Output of a DFT surrogate for possibly hypothetical materials (not simulated directly).

compound; space group; theory; high-frequency dielectric constant
BaTmFe4O7; #4; ML-r²SCAN+U and HSE06; 4.42